Values estimated by a neural network for known or invented materials

Calculations on the V_As defect in ordered CaSiAs1.5P0.5 (C2, no. 5) with ML-r²SCAN with HSE06 band edges (remark: further charges may be stable) yield a transition level below conduction band (0/-1) of 0.79 eV. Calculations on C on P's site in Zn7P10 (Fdd2) with ML-DD-RSH-CAM (remark: further charges may be stable) yield a transition level below conduction band (0/-1) of 1.93 eV.